These calculated values have been blurred a little, so none is exact.

What does approximate r2SCAN give for the segregation energy relative to bulk silicon of the hydrogen interstitial defect at the interface formed by Si0.5Ge0.5 on the (001) face of silicon (0.84×10¹⁴ per cm²) (remark: the alloy is an ordered stand-in)? about 0.05 eV.
The short answer is that the approximate r2SCAN segregation energy relative to bulk silicon for the chlorine interstitial defect at the interface formed by Si0.5Ge0.5 on the (111) face of silicon (1.95×10¹⁴ per cm²) (remark: the alloy is an ordered stand-in) is about -0.23 eV.
The predicted interfacial segregation energy relative to bulk In0.5Al0.5As for Mg in place of Al or In at the interface of In0.5Al0.5As on InP(001) (1.43×10¹⁴ per cm²), using approximate r2SCAN, is about 0.03 eV.
For a system consisting of substitutional Cd on the Al or Ga site at the AlAs/GaAs(001) heterointerface (1.56×10¹⁴ per cm²), the approximate HSE06 interfacial segregation energy relative to bulk GaAs is about 0.07 eV.
The approximate HSE06 value of the interfacial segregation energy relative to bulk GaSb for Te in place of Sb at the interface of InAs on GaSb(001) (1.33×10¹⁴ per cm²) is about -0.15 eV.
Approximate r2SCAN | P in place of As at the interface of In0.5Al0.5As on In0.5Ga0.5As(001) (0.72×10¹⁴ per cm²) | interfacial segregation energy relative to bulk In0.5Ga0.5As | about -0.07 eV
For Si in place of Ga at the interface of InAs on GaSb(001) (1.33×10¹⁴ per cm²), the interfacial segregation energy relative to bulk GaSb expected from approximate HSE06 is about -0.1 eV.
Here the segregation energy relative to bulk silicon for Pb in place of Ge or Si at the interface of Si0.5Ge0.5 on Si(110) (0.6×10¹⁴ per cm²) (remark: the alloy is an ordered stand-in) is given by approximate r2SCAN as about 0.0 eV.
